Estimates for ideal, clean interfaces

| Compound | Functional | Remark | Work of separation [J/m²] |
|---|---|---|---|
| Ni3Si(100) on Fe2B(001) | estimated r²SCAN+rVV10 | - | 5.9 |
| LaZn(100) on Bi2Ru2O7(100) | estimated r²SCAN+rVV10 | - | 5.4 |
| Pm-3m BaNbO3(100) on P4/nmm BiOI(001) | estimated r²SCAN+rVV10 | this method failed a lab check: work of separation | 1.1 |
| YB2(10-10) on Mo(100) | estimated r²SCAN+rVV10 | - | 7.1 |
| TaO2(110) on wurtzite CuI(11-20) | estimated r²SCAN+rVV10 | this method failed a lab check: work of separation | 0.5 |
| P6222 NbSi2(10-10) on Fd-3m Ag2MoO4(110) | estimated r²SCAN+rVV10 | this method failed a lab check: work of separation | 2.7 |
| film of K(110) on ZrSi(111) (FeB type) | estimated r²SCAN+rVV10 | this method has passed no lab check, and failed one on pairs that react | 0.9 |
| Fm-3m Pd(100) on Fm-3m Li2O(111) | estimated r²SCAN+rVV10 | this method failed a lab check: work of separation | 1 |
| LuNbO4(010) on Ag2BaSnSe4(001) | estimated r²SCAN+rVV10 | - | 0.5 |
| CoSi2(111) on K2SiF6(111) | estimated r²SCAN+rVV10 | this method failed a lab check: work of separation | 0.3 |
| Bi2SiO5(100) on ZnO(10-10) | estimated r²SCAN+rVV10 | - | 1.3 |
| LaGa2(10-11) on LaPt2(100) | estimated r²SCAN+rVV10 | - | 2.4 |
| rhombohedral Al2O3(01-12) on MgCN2(01-12) | estimated r²SCAN+rVV10 | - | 0.9 |
| Pm-3n Mo3Ge(100) on P-421m BaSe3(001) | estimated r²SCAN+rVV10 | this method failed a lab check: work of separation | 2.6 |
| Co2AlSi2(0001) on Nb3Se4(10-10) | estimated r²SCAN+rVV10 | - | 1.5 |
| film of Ir(111) on SnO2(100) (rutile type) | estimated r²SCAN+rVV10 | this method failed a lab check: a work of adhesion's change between two substrates | 1.6 |
| NiSi2(111) on Na3P(0001) | estimated r²SCAN+rVV10 | this method failed a lab check: work of separation | 0.8 |
| film of Ag(111) on Mo2N(100) (anti-anatase type) | estimated r²SCAN+rVV10 | this method has passed no lab check, and failed one on pairs that react | 2.3 |
| Ca2AsI(0001) on CaCd2As2(0001) | estimated r²SCAN+rVV10 | - | 0.2 |
| W5Si3(100) on Nb5Si3(100) | estimated r²SCAN+rVV10 | - | 4.6 |
| P21/m MoTe2(001) on P63/mmc Ti(0001) | estimated r²SCAN+rVV10 | - | 2.1 |
| V(100) on TbN(100) | estimated r²SCAN+rVV10 | this method failed a lab check: work of separation | 2.9 |
| ThGe(100) on ZnSe2(110) | estimated r²SCAN+rVV10 | this method failed a lab check: work of separation | 1.8 |
| Pm-3m ScAl3(111) on P6/mmm NdGa2(0001) | estimated r²SCAN+rVV10 | - | 2.3 |